## Co3 Mn2 Nb1 [Cmmm]
ML-DFT-r2SCAN results
bulk modulus under hydrostatic loading: 180 GPa

## Tl2Cu2ZrS4 [C2/m]
ML-DFT-r2SCAN results
bulk modulus under hydrostatic loading: 44 GPa